Estimated by a model fitted to DFT

According to ML-estimated HSE06, the S_O-Se_O complex in α-quartz SiO2 has a binding energy for all-neutral constituents of 0.14 eV. At the ML-predicted HSE06 level, Al on In's site next to interstitial Be in bixbyite In2O3 in Ia-3 shows a binding energy, neutral complex from neutral partners of 0.43 eV. According to surrogate HSE06, N on O's site next to Sc on In's site in crystalline InGaZnO4, with Ga and Zn ordered in rows has a stabilization energy of the pair in N_O(+4) + Sc_In(0) → N_O–Sc_In(+4) of -0.05 eV. According to ML-estimated HSE06, the Y_Hf-V_Hf complex in monoclinic HfO2 in P21/c has a pair binding energy at total charge -5 of -0.62 eV.